Y2TeSe4 [No. 12] by ML-r2SCAN+rVV10 → CBM effective mass 0.36 mₑ
potassium barium tantalum oxide K2BaTa2O7 [No. 139] by ML-r²SCAN → CBM effective mass 0.50 mₑ
Ba2Sr2Ta2O9 [P-6] by ML-r²SCAN → CBM effective mass 1.46 mₑ
Na2ZnCl2F2 [No. 139] by ML-r2SCAN+rVV10 → CBM effective mass 0.48 mₑ
Cs2Zr(PO4)2 [No. 147] by ML-r²SCAN → CBM effective mass 2.52 mₑ
Be2Ni3O8 [R-3m] by ML-r2SCAN+U+rVV10 → CBM effective mass 1.03 mₑ
sodium barium chloride NaBaCl3 [No. 148] by ML-r2SCAN+rVV10 → CBM effective mass 0.50 mₑ
TlEuAs2O8 [No. 126] by ML-r²SCAN → CBM effective mass 17.0 mₑ
Mg4Si3B8IrO24 [No. 12] by ML-r²SCAN → CBM effective mass 21.4 mₑ
K2LiBN2 [C2/m] by ML-r²SCAN → CBM effective mass 0.50 mₑ
double perovskite Ba2InNbO6 by ML-r²SCAN → CBM effective mass 3.1 mₑ
CrSb3C8N8H20F24 [No. 1] by ML-r2SCAN+rVV10 → CBM effective mass 12.9 mₑ
RaCu3V2O8(OH)2 [No. 166] by ML-r2SCAN+U → CBM effective mass 13.2 mₑ
In7BSe20 [No. 8] by ML-r2SCAN+rVV10 → CBM effective mass 0.45 mₑ
C18H17FNa2O [No. 2] by ML-r2SCAN+rVV10 → CBM effective mass 5.8 mₑ
LiAs3O8 [No. 12] by ML-r²SCAN → CBM effective mass 0.41 mₑ
francium lithium cerium chloride Fr2LiCeCl6 [No. 225] by ML-r2SCAN+U → CBM effective mass 35 mₑ
cesium scandium cobalt selenide CsScCoSe3 [No. 63] by ML-r2SCAN+rVV10 → CBM effective mass 2.21 mₑ
gold hafnium telluride Au2HfTe3 [No. 12] by ML-r2SCAN+rVV10 → CBM effective mass 0.67 mₑ
SiY4Se8 [F-43m] by ML-r2SCAN+rVV10 → CBM effective mass 0.276 mₑ
barium gallium selenide Ba2GaSe4 [No. 14] by ML-r2SCAN+rVV10 → CBM effective mass 1.07 mₑ
lanthanum yttrium molybdenum oxide LaYMo2O8 [No. 82] by ML-r2SCAN+U → CBM effective mass 3.4 mₑ
strontium tantalum arsenide SrTa2As4 [No. 9] by ML-r²SCAN → CBM effective mass 0.72 mₑ
ZnTe6O13 [R-3] by ML-r²SCAN → CBM effective mass 2.71 mₑ
Pt(NO3)3·6H2O [No. 15] by ML-r2SCAN+rVV10 → CBM effective mass 19.6 mₑ
potassium indium telluride K2In2Te3 [No. 42] by ML-r2SCAN+rVV10 → CBM effective mass 0.34 mₑ
C6H6N4O3Ti [No. 14] by ML-r2SCAN+rVV10 → CBM effective mass 5.8 mₑ
Lu2NiPb3O7 [Fm-3m] by ML-r²SCAN → CBM effective mass 0.49 mₑ
Li8Te3S [No. 139] by ML-r²SCAN → CBM effective mass 0.42 mₑ
rubidium cadmium vanadium chloride RbCdVCl6 [No. 5] by ML-r2SCAN+U → CBM effective mass 19.9 mₑ
potassium strontium ruthenium oxide KSr2RuO5 [No. 124] by ML-r²SCAN → CBM effective mass 5.3 mₑ
Hf3(SO4)(TeO3)2 [P21] by ML-r2SCAN+rVV10 → CBM effective mass 2.09 mₑ